Approximate values: calculated results with some random noise added.

What does approximate r2SCAN+rVV10 with HSE06 band edges give for the electron barrier from the lower sheet into the upper of a bilayer with PtS<sub>2</sub> on top of MoS<sub>2</sub>? about -0.28 eV.
For reference, the approximate r²SCAN lowest energy found relative to the nearest pair (charge +3, 4.03 Å apart) for Ti on In's site next to a vacancy of O in bixbyite In2O3 (Ia-3) is about 0.3 eV.
Density functional theory with approximate HSE06+SOC puts the hole barrier from the first layer into the second for the Hg<sub>0.625</sub>Cd<sub>0.375</sub>S–CdS<sub>0.75</sub>Se<sub>0.25</sub> heterointerface, strained to InP (001) at about 0.29 eV.
Based on approximate r²SCAN, the upper bound on the migration barrier (within the (0 1 0) plane) for Li migration by the interstitial mechanism in HfO2 (Pca21, polar orthorhombic, charge +1) is estimated at about 2.10 eV.
For migration of the P<sub>Si</sub>–v<sub>Si</sub> pair in silicon carbide (SiC) (P6<sub>3</sub>mc, #186, 4H, doubly negative, unpaired electrons: 1), the approximate HSE top of the highest hop in which the guest moves is about 3.3 eV.
We report the approximate r²SCAN upper bound on the migration barrier (in all three dimensions) for bromine diffusing interstitially in lanthanum oxide (La<sub>2</sub>O<sub>3</sub>) (P-3m1, #164, hexagonal, singly negative) as 1.7 eV.
Method: approximate r²SCAN; property: segregation energy (from the interior of In0.5Al0.5P); structure: the In<sub>0.5</sub>Al<sub>0.5</sub>P/In<sub>0.5</sub>Ga<sub>0.5</sub>P(001) heterostructure with an interfacial P atom replaced by As (0.78×10¹⁴ per cm²); value: about -0.09 eV.
Approximate HSE predicts the binding energy (positive if they attract) (Al_Zn(+1) + v_Zn(-2) → Al_Zn–v_Zn(-1)) for the v<sub>Zn</sub>–Al<sub>Zn</sub> complex in IGZO (InGaZnO<sub>4</sub>) (P2/m, #10, an ordered alloy) to be 0.55 eV.
This section concerns Al substituting for Si in atomic plane 2 of the interface between amorphous Ti<sub>0.50</sub>(Si,Ge)0.50 and Si<sub>0.5</sub>Ge<sub>0.5</sub> (site 2, coordinated by 2 Ge and 2 Si, sample 3), whose shift of the electron barrier in approximate r2SCAN (Ansatz, unrelaxed) is about 0.45 eV.
According to approximate r2SCAN+rVV10 with HSE06 band edges, the conduction offset (film less substrate) for NdCuS<sub>2</sub>(001) on top of hexagonal CdS(11-20) (remark: 4f levels left out) equals 1.26 eV.
Evaluating the work of separation for a Sn(100)/ThIr<sub>5</sub>(11-21) stack with approximate r2SCAN+rVV10 gives about 3.1 J/m².
Approximate HSE puts the shift of the band offsets (Si0.5Ge0.5 less Si) for Sn_Ge or Sn_Si at the Si<sub>0.5</sub>Ge<sub>0.5</sub>/Si(110) interface (1.19×10¹⁴ per cm²) (remark: the alloy is an ordered stand-in) at -0.01 eV.
Within approximate HSE, the binding energy (positive if they attract) (between neutral defects) for the Ti<sub>Mg</sub>–B<sub>Mg</sub> complex in magnesium oxide (MgO) (remark: B_Mg–Ti_Mg can rearrange into a lower defect) comes to about -0.11 eV.
System: migration of the O<sub>C</sub>–v<sub>C</sub> pair in silicon carbide (SiC) (P6<sub>3</sub>mc, #186, 4H, doubly positive); functional: approximate r²SCAN; top of the highest hop in which the guest moves: about 2.6 eV.
Our approximate r²SCAN estimate of the segregation energy (from the interior of Al0.5Ga0.5As) for the Al<sub>0.5</sub>Ga<sub>0.5</sub>As/GaAs(001) heterostructure with an interfacial As atom replaced by C (1.56×10¹⁴ per cm²) is 0.0 eV.
Our approximate HSE estimate of the binding energy (positive if they attract) (between neutral defects) for the P<sub>Si</sub>–Mg<sub>Si</sub> complex in beta-silicon nitride is 5.13 eV.
System: Hf on Zr's site next to a vacancy of O in monoclinic ZrO2 (P21/c); functional: approximate PBE0; transition level above valence band (0/-1): 5.03 eV.
